Estimated by a model fitted to DFT

| Crystal | Method | Remark | Separation work [J/m²] |
|---|---|---|---|
| Dy2O2Te(101) [I4/mmm] grown on Bi2O2S(011) [Pnnm] | surrogate r2SCAN+rVV10 | - | 1.4 |
| SrSn(010) [Cmcm] grown on V3Sb(110) [Pm-3n] | surrogate r2SCAN+rVV10 | - | 1.89 |
| Ti2AlN(0001) [P63/mmc] grown on Ta2N(0001) [P-31m] | surrogate r2SCAN+rVV10 | - | 6.35 |
| V2GaC(10-10) [P63/mmc] grown on CuInSe2(101) [I-42d] | surrogate r2SCAN+rVV10 | this method failed a lab check: work of separation | 1.16 |